Within ML-r²SCAN+SOC, Li3O8PdRh3 (R-3m) is found to have a spin splitting ΔCB of 0 meV. AgN7P4 (Pmn21) was studied in ML-r²SCAN+SOC, where its spin splitting ΔCB equals 0 meV. Within ML-r²SCAN+SOC, Br2H8N2O2Pt (P21/m) is found to have a spin splitting ΔCB of 0 meV. Li2BaSe2 (I4/mmm) was studied in ML-r²SCAN+SOC, where its spin splitting ΔCB equals 0 meV. Within ML-r²SCAN+SOC, ClH12MgN3O3Si9 (P-1) is found to have a spin splitting ΔCB of 0 meV. BeCaMg14O16 (P4/mmm) was studied in ML-r²SCAN+SOC, where its spin splitting ΔCB equals 0 meV. ordered Sr3Sb0.5As1.5 (P21/m) was studied in ML-r²SCAN+SOC, where its spin splitting ΔCB equals 0 meV. Within ML-r²SCAN+SOC, Bi6O13Sr4 (Amm2) is found to have a spin splitting ΔCB of 51 meV. Within ML-r²SCAN+SOC, In2O6PbZn2 (I4/mmm) is found to have a spin splitting ΔCB of 0 meV. Ag4Fe4Mg2Se4SiSn (P-1) was studied in ML-r²SCAN+SOC, where its spin splitting ΔCB equals 0 meV. Within ML-r²SCAN+SOC, MgPbO3 (Pnma) is found to have a spin splitting ΔCB of 0 meV. Within ML-r²SCAN+SOC, Sc4P2O11 (C2) is found to have a spin splitting ΔCB of 0 meV.